Approximate values: calculated results with some random noise added.

As for v$_{Si}$-mediated B$_{Si}$ diffusion in fluorite-type cobalt disilicide, the barrier to long-range migration in three dimensions with approximate DFT (r2SCAN) comes out at about 1.41 eV.
In this work, the transition level ε(0/-) measured from the VBM for the v$_{O}$-v$_{Si}$ associate in sinoite (disilicon dinitride oxide) at the approximate DFT (r2SCAN) level is about 2.0 eV.
Evaluating the pairing energy (energy cost of separating the pair) for Fermi energy at the valence band edge for Al on Ge's site next to Ga on Ge's site in diamond-cubic Ge (Fd-3m) (remark: Al_Ge–Ga_Ge(0) may not be converged) with approximate hybrid DFT (HSE06) gives -0.05 eV.
System: In0.9375Ga0.0625P/In0.9375Al0.0625As0.5P0.5 on InP(001); functional: approximate HSE06 with spin–orbit coupling; hole barrier from the first layer into the second layer: about -0.31 eV.
Result for a vertical PtS$_{2}$/PtTeS heterostructure of monolayers (remark: this method failed a lab check: barrier for holes), approximate r2SCAN+rVV10 with HSE06 band edges level, hole barrier from the bottom layer into the top layer: about 0.00 eV.
Within approximate r2SCAN+rVV10, the W$_{sep}$ for TiN(001) on Ta-ended TaN(10−11) (tungsten carbide structure) comes to 2.22 J/m².
Note that the approximate r2SCAN+rVV10 with HSE06 band edges electron barrier from the substrate into the film for SrHCl(101) (P4/nmm) on a GaP(110) (F$\bar{4}$3m) substrate is about 1.24 eV.
The pairing energy (energy cost of separating the pair) for Fermi energy at the valence band edge for F on O's site next to a vacancy of Hf in HfSiO4 (I41/amd) (remark: the host may rearrange around F_O–v_Hf(+2); a lower state of F_O–v_Hf(+2) may be missing; the host may rearrange around v_Hf(+2)), according to approximate hybrid DFT (HSE06), is about 0.48 eV.
